Please note that all values here are machine-learned estimates of the indicated method's results, not actual calculations or measurements. Some random noise has been added.

Estimated relaxed work of separation (cost per unit area of detaching the film, with the impurity on the more favourable face) for Pt(111) on tetragonal zirconia-type HfO2(101) with H at 3/4 monolayer coverage between them (remark: not checked against measurements) (ML-r2SCAN): 0.1 J/m².
Based on ML-r2SCAN+rVV10, the relaxed work of separation (impurity left on the energetically preferred surface) for Os(0001) deposited over Si at a coverage of 0.94 ML on Ga2O3(100) (β-gallia structure) (remark: this method failed a lab check: a work of adhesion's change between two substrates) is estimated at about 0.2 J/m2.
The relaxed work of separation (impurity left on the energetically preferred surface) obtained with ML-r2SCAN+rVV10 for the V(110)/V-ended 211 MAX-type V2AlC(0001) boundary decorated with Cl at a coverage of 0.83 ML (remark: this method has passed no lab check, and failed one on pairs that react) is about 2.4 J/m².
ML-r2SCAN+rVV10 puts the impurity-modified work of separation for Na(110) deposited over 8.2 atoms/nm² of B on Ru-ended RuSi(111) (caesium chloride structure) (remark: this method has passed no lab check, and failed one on pairs that react) at 1.7 J/m2.
Our ML-r2SCAN estimate of the relaxed film-substrate work of separation for pseudobrookite-type Ta3N5(110) coated with Mo(110), with 7.1 N atoms per square nanometre at the boundary (remark: not checked against measurements) is 1.31 J/m².
For a layer of Mo(110) on a substrate of ZrN(110) (rock salt structure) with P at a dose of 4.5e14 cm^-2 sandwiched between them (remark: not checked against measurements), the ML-r2SCAN relaxed work of adhesion is 2.1 J/m2.
According to ML-r2SCAN, the relaxed adhesion energy (work per area to split the interface, minimized over which surface keeps the impurity) for the Sn(100)-on-WSi2(001) (molybdenum disilicide structure) interface carrying a sheet density of 7.8e14 O atoms per cm² (remark: not checked against measurements) equals 0.97 J/m².
Based on ML-r2SCAN, the film-substrate work of separation (including relaxation, with the impurity remaining on the surface where it is more stable) for the Pb(111)/B-ended TaB2(0001) (aluminium diboride structure) interface after the addition of O impurities at 1.3e15 cm⁻² (remark: not checked against measurements) is estimated at 1.36 J/m².
